Machine-learning estimates for materials that may not exist (not calculations)

Within ML-r2SCAN+U, CaCdO$_2$ in P2$_1$/m is found to have a net magnetic moment μ of 0.000 μB per atom.

Within ML-DFT-r2SCAN, BaIn$_2$Sb$_2$S$_7$ in R32 is found to have a specific heat at constant volume at 298 K of 0.335 J/(g K).

Within ML-r2SCAN+rVV10, RbInTe in Pmma is found to have a DOS effective mass m*$_{DOS}$ (holes) of 1.19 m_e.

CaTaRu in P2$_1$/m was studied in ML-DFT-r2SCAN, where its width of the hyperbolic region equals 0.000 eV.

Within ML-DFT-r2SCAN, BaBi$_3$O$_7$ in C222$_1$ is found to have an energy of cohesion of 4.03 eV per atom.

Within ML-r2SCAN+D4, CdHg$_3$H$_4$O$_4$F$_4$ in I-4m2 is found to have a net magnetic moment μ of 0.000 μB per atom.

Within ML-DFT-HSE06, CsIn$_5$S$_8$ in C2/m is found to have a high-frequency polarizability α$_∞$ of 52.2 Å³ per formula unit.

Within ML-DFT-r2SCAN, MnGeO in Pmn2$_1$ is found to have a localised surface plasmon Q factor (−ε$_1$/ε$_2$) for 633 nm light of 0.14.

Within ML-r2SCAN shifted to the HSE06 gap, strontium zinc oxysulfide in Cmc2$_1$ is found to have an ideal solar cell efficiency for a 0.5 μm thick absorber with direct absorption only of 0.4 %.

Within ML-DFT-r2SCAN, the (001) facet of V$_5$Fe$_6$Sn$_3$S$_{12}$ in I4/mmm is found to have a half the trace of the surface stress tensor (tensile positive) of 0.58 N/m.

Within ML-DFT-r2SCAN, Mn$_3$SnO$_8$ in P2 is found to have a ZPE of 79 meV/atom.

Within ML-r2SCAN+rVV10, Y (0001) deposited on V-ended VB$_2$ (0001) (remark: this method failed a lab check) is found to have an adhesion energy W$_{ad}$ (capped at twice the metal's surface energy) of 2.44 J m⁻².

Within ML-DFT-r2SCAN, LaYPd in P4/nmm is found to have a reflectivity at the dip wavelength of 39.6 %.

Nd$_3$RuO$_7$ in Amm2 was studied in ML-DFT-r2SCAN, where its lattice vibrational free energy at 298 K equals 25 meV/atom.

Within ML-r2SCAN shifted to the HSE06 gap, Y$_2$Tl$_3$S$_{12}$O$_8$F$_8$ in P-1 is found to have a refractive index n (λ = 589 nm) of 1.97.

ZnS$_{0.1875}$Se$_{0.4375}$Te$_{0.375}$/In$_{0.1875}$Al$_{0.1875}$Ga$_{0.625}$P, (001) orientation, at the in-plane lattice constant of GaAs$_{0.5}$P$_{0.5}$ was studied in ML-HSE06+SOC, where its estimated energy gap of In$_{0.1875}$Al$_{0.1875}$Ga$_{0.625}$P equals 2.23 eV.

AgPb$_3$Cl$_7$ in C2/m was studied in ML-r2SCAN+rVV10, where its DOS effective mass m*$_{DOS}$ (holes) equals 4.4 m_e.

Within ML-DFT-HSE06, GeBr$_2$At$_2$ in F-43m is found to have an estimated SOC-corrected band gap of 1.03 eV.

Within ML-r2SCAN+U shifted to the HSE06 gap, Pb$_2$VO(AsO$_4$)$_2$ in P2$_1$/c is found to have an absorption threshold for vertical transitions at α = 10 μm⁻¹ of 5.54 eV.

Within ML-r2SCAN+rVV10, Zn(0001) on TiO2(101) (rutile structure) (remark: this method failed a lab check) is found to have a θ$_c$ of 84 °.

Within ML-DFT-r2SCAN, Mg3InZr2O9 in P-3m1 is found to have a transverse acoustic velocity of 3.77 km/s.

Within ML-DFT-HSE06, LaAgSeTe in P4/nmm is found to have a high-frequency polarizability α$_∞$ of 18.4 Å³ per formula unit.

Within ML-r2SCAN+U, Y2CoGaO6 in R-3 (at 300 K) is found to have a κ-weighted median phonon relaxation time of 1.97 ps.

Within ML-DFT-r2SCAN, LaSiGe$_7$Ir$_5$ in P4/mnc is found to have a DOS at the Fermi level of 0.179 per eV per atom.